{"formula": "NdTlSe₂", "sg": "#166", "case": "Nd-on-Tl antisite defect", "xc": "ML-r2SCAN+rVV10 with HSE06 band edges", "remark": "further charges may be stable; 4f levels left out", "(+/0) CTL above the VBM [eV]": 1.60}
{"formula": "BaMoO4", "sg": "I41/a", "case": "Hg on O's site", "xc": "ML-DD-RSH-CAM", "remark": "further charges may be stable", "(+/0) CTL above the VBM [eV]": 4.74}
{"formula": "BaSO₃", "sg": "#11", "case": "O interstitial", "xc": "ML-HSE", "remark": "further charges may be stable", "(+/0) CTL above the VBM [eV]": 0.72}
{"formula": "SnZnMgAgSe₄", "sg": "#82", "case": "Zn-on-Mg antisite defect", "xc": "ML-HSE", "remark": "further charges may be stable", "(+/0) CTL above the VBM [eV]": 0.01}